* Pmc21 ScAlN2(110) [wurtzite (10-10)] on I4/mmm Ba2ZrO4(001): ML-r2SCAN+rVV10 with HSE06 band edges valence band discontinuity ΔE_v (positive if higher in the film) 1.57 eV
* Immm Sr2PdO3(001) on Pa-3 FeS2(100): ML-r2SCAN+rVV10 with HSE06 band edges valence band discontinuity ΔE_v (positive if higher in the film) 1.02 eV